{"formula": "Sr₂NiB₃Ge₄", "sg": "P3", "xc": "ML-DFT-r2SCAN", "ω_p,min [eV]": 1.5}
{"formula": "LaGe2TePd2", "sg": "Cm", "xc": "ML-r²SCAN+rVV10", "cohesive energy including spin-orbit coupling [eV atom⁻¹]": 4.6}
{"formula": "Hf₂MoBi₂", "sg": "Ama2", "xc": "ML-DFT-r2SCAN", "vibrational contribution to the free energy at 298 K [meV per atom]": -50}
{"formula": "La₃As₃P₆Rh₈Au₄", "sg": "Imm2", "xc": "ML-DFT-r2SCAN", "largest intraband plasma frequency [eV]": 3.1}